# Learned estimates of DFT results for possibly hypothetical materials

With ML-r²SCAN, we obtain for Ba₂Au₄Ga₃Si (P-4m2) a width of the energy range where the principal components of Re ε differ in sign of 0.000 eV.

With ML-r2SCAN+rVV10, we obtain for InAs2Te4 (Cmcm) a width of the energy range where the principal components of Re ε differ in sign of 0.001 eV.

With ML-r2SCAN+rVV10, we obtain for BaPdBiSb (P4/nmm) a width of the energy range where the principal components of Re ε differ in sign of 0.504 eV.

With ML-r²SCAN, we obtain for LaNbMnRu (P4mm) a width of the energy range where the principal components of Re ε differ in sign of 0.000 eV.

With ML-r²SCAN, we obtain for SrCu₂Al₅ (Immm) a width of the energy range where the principal components of Re ε differ in sign of 0.000 eV.

Calculations on CaCdGa₂Al₂ (P-3m1) with ML-r²SCAN yield a width of the energy range where the principal components of Re ε differ in sign of 0.000 eV.

Calculations on CuAu₂ZnGa (P2₁/m) with ML-r²SCAN yield a width of the energy range where the principal components of Re ε differ in sign of 0.000 eV.

Calculations on CaLa₃AlIn₇TcAg₁₅ (Cm) with ML-r²SCAN yield a width of the energy range where the principal components of Re ε differ in sign of 0.000 eV.